ML-r²SCAN+rVV10 gives Sc(0001) on top of Al-terminated AlB2(0001) (aluminium diboride type) (remark: this method failed a lab check) a work of separation of 4.0 J/m².